Estimated by a model fitted to DFT

1. Si3N4 (P63/m), C_N bound to a nearest-neighbour N vacancy carrying total charge +2, β-phase: ML-estimated r2SCAN diffusion barrier 4 eV
2. SnO2 (P42/mnm), Pt migration by the interstitial mechanism, rutile, charge 0: ML-predicted r2SCAN energy barrier for diffusion (excluding formation) 0.79 eV
3. HfSiO4, Au(i) [0], zircon-type: ML-estimated HSE06 activation energy for migration 0.33 eV
4. Al2O3 (C2/m), substitutional Ta on the Al sublattice diffusing with a Al vacancy [-2], θ-phase: estimated r2SCAN diffusion barrier 2.73 eV
5. bixbyite Y2O3, interstitial S atom, q = +2: surrogate HSE06 long-range migration barrier 1.64 eV
6. CoSi2, Ba_Co bound to a nearest-neighbour Co vacancy, fluorite-type: ML-estimated r2SCAN migration energy 3.12 eV
7. Cu2O (Pn-3m), interstitial cobalt diffusion, cuprite, charge +3: ML-estimated r2SCAN hopping barrier for long-range diffusion 0.82 eV
8. InP (F-43m), +4 state of the interstitial Mo atom, zinc-blende: ML-predicted r2SCAN migration enthalpy 1.9 eV
9. Au (Fm-3m), vacancy-assisted Re on Au sites (with V_Au), fcc: estimated r2SCAN energy barrier for diffusion (excluding formation) 1.4 eV
10. CdTe, Ti_int [+1], zinc-blende: ML-estimated HSE06 migration enthalpy 1.1 eV
11. rock-salt MgO, Cl(O) diffusing via V(O) in the +3 charge state: ML-predicted r2SCAN migration barrier 2.23 eV
12. HfO2 (P21/c), Te migration by the interstitial mechanism, monoclinic, charge +4: estimated r2SCAN diffusion barrier 2.62 eV